ML-DFT (r2SCAN) gives Ba2In7Al in I-4 a plasma frequency of 3.42 eV. ML-DFT (r2SCAN) predicts that the Pd-Ga-Sn compound Pd₈GaSn₂ in P4/mmm has a plasma energy in r2SCAN of 4.42 eV.